Machine-learning estimates, not calculations

surrogate HSE06 predicts that the complex formed by indium replacing hafnium and potassium in an interstitial position (In_Hf–K_i) in monoclinic HfO2 has a binding energy (positive if they attract) (between neutral defects) of 5.53 eV. surrogate HSE06 predicts that the complex formed by scandium replacing silicon and iron in an interstitial position (Sc_Si–Fe_i) in 4H-SiC has a binding energy (positive if they attract) (Fermi level at the conduction band's bottom) of 0.47 eV.